Surrogate-model predictions

| formula | theory | remark | work of separation [J/m²] |
|---|---|---|---|
| β′-NbRu (101) with a fcc Ag (100) overlayer | estimated r2SCAN+rVV10 | - | 2.83 |
| P6222 TaGe2(0001) on P21/c MoO2(10-1) | estimated r2SCAN+rVV10 | - | 1.79 |
| cubic AlP (110) with a tetragonal BiOF (001) overlayer | estimated r2SCAN+rVV10 | - | 1.17 |
| rhombohedral Sb2Te3 (0001) with a rhombohedral Zr3O (0001) overlayer | estimated r2SCAN+rVV10 | this method failed a lab check: work of separation | 2.39 |
| cubic MnSe (100) with a cubic YZn (110) overlayer | estimated r2SCAN+rVV10 | this method failed a lab check: work of separation | 1.62 |
| tetragonal BaWO4 (101) with a fcc Ni (111) overlayer | estimated r2SCAN+rVV10 | this method failed a lab check: work of separation | 0.59 |
| P63/mmc NiAs(10-10) on P63/mcm Y5Si3(10-10) | estimated r2SCAN+rVV10 | - | 2.95 |
| Fm-3m ZrB12(100) on Fm-3m ScSe(100) | estimated r2SCAN+rVV10 | - | 2.16 |
| trigonal Ti6O (10-10) with a hcp Tl (0001) overlayer | estimated r2SCAN+rVV10 | - | 2.29 |
| trigonal Li2CeP2 (0001) with a rhombohedral LiPb (01-12) overlayer | estimated r2SCAN+rVV10 | this method failed a lab check: work of separation | 0.68 |
| R-3 Ba2BiSbO6(10-14) on I4/mmm Bi2O2Se(103) | estimated r2SCAN+rVV10 | - | 0.8 |
| wurtz-stannite Cu2HgSiS4 (010) with a fcc Ag (110) overlayer | estimated r2SCAN+rVV10 | this method failed a lab check: work of separation | 0.83 |
| cubic AuZn (100) with a monoclinic NbAs2 (001) overlayer | estimated r2SCAN+rVV10 | - | 2.5 |
| cubic RuAl (111) with a hexagonal TiB2 (10-11) overlayer | estimated r2SCAN+rVV10 | - | 4.41 |
| cubic HfO2 (110) with an α-V2C (110) overlayer | estimated r2SCAN+rVV10 | this method failed a lab check: work of separation | 3.47 |
| orthorhombic Cr3C2 (001) with a L12 ScRh3 (110) overlayer | estimated r2SCAN+rVV10 | - | 4.99 |